Approximate values from a learned model for real and hypothetical materials

Calculations on the (0001) surface of Cd16TeSe7S8 (P63/m) (from the bulk band edges) with ML-hybrid DFT (HSE06) yield an ionization energy of 6.35 eV.

Calculations on the (021) BaY2F8 surface (Pbcn, #60) (from the bulk band edges) with ML-hybrid DFT (HSE06) yield an ionization energy of 10.13 eV.

Calculations on the (001) AgCd2InS4 surface (I-42m, #121) (from the bulk band edges) with ML-hybrid DFT (HSE06) yield an ionization energy of 6.03 eV.

With ML-hybrid DFT (HSE06), we obtain for the (111) GaAlSb2 surface (P-4m2, #115) (from the bulk band edges) an ionization energy of 4.91 eV.

With ML-DFT (r2SCAN), we obtain for the (010) BiAsO4 surface (Pmn21, #31) (from the bulk band edges) an ionization energy of 7.95 eV.

Calculations on the (0001) surface of MgInCl3 (P63/mmc) (from the bulk band edges) with ML-hybrid DFT (HSE06) yield an ionization energy of 6.91 eV.

With ML-DFT (r2SCAN), we obtain for the (212) surface of Sr5Nb2O10 (Pc) (from the bulk band edges) an ionization energy of 4.66 eV.

Calculations on the (101) AgZn2ScTe4 surface (I-42m, #121) (from the bulk band edges) with ML-hybrid DFT (HSE06) yield an ionization energy of 5.89 eV.

Calculations on the (101) GeS2 surface (I41/acd, #142) (from the bulk band edges) with ML-hybrid DFT (HSE06) yield an ionization energy of 6.97 eV.

Calculations on the (0001) BaIn2P2 surface (R-3m, #166) (from the bulk band edges) with ML-hybrid DFT (HSE06) yield an ionization energy of 4.12 eV.

Calculations on the (100) surface of MgB4 (Pnma) (from the bulk band edges) with ML-hybrid DFT (HSE06) yield an ionization energy of 2.88 eV.

Calculations on the (010) surface of K2Ni(FO4)2·6H2O (P21/c) (from the bulk band edges) with ML-r²SCAN+U yield an ionization energy of 6.51 eV.